Estimated by a model fitted to DFT

estimated HSE gives the Y-Hf pair (Y_Hf–Hf_i) in orthorhombic hafnia (space group Pca21, No. 29) (remark: shallow levels aren't counted) a double acceptor level (-1/-2) above Ev of 5.26 eV.

estimated HSE gives the Co-H pair (Co_i–H_i) in wurtzite aluminum nitride (space group P63mc, No. 186) (remark: shallow levels aren't counted) an acceptor ionization energy (0/-1) of 5.21 eV.